Crystal; Symmetry; Method; Luminous transmittance of a 10 nm thick film [%]
orthorhombic Cr2 La1 Ta2; Amm2; ML-DFT-r2SCAN; 17.8